# Estimates from a network trained on simulations

Crystal  Space group  Method  Remark  Result
AgMg(110)/α-cristobalite-type SiO2(111)  -  ML-r²SCAN+rVV10  this method failed a lab check  work of separation 0.98 J/m²
amorphous (La2O3)0.463(TeO2)0.374(Y2O3)0.163  -  ML-r²SCAN+rVV10  a learned potential made the glass  gravimetric density 5.85 g cm⁻³
Cu2Bi2O5  P2_1/m, No. 11  ML-r²SCAN+U  -  ΔEf -1.05 eV per atom
Cu4LaSi2  Cmmm, No. 65  ML-PBEsol  -  shear modulus of elasticity 65 GPa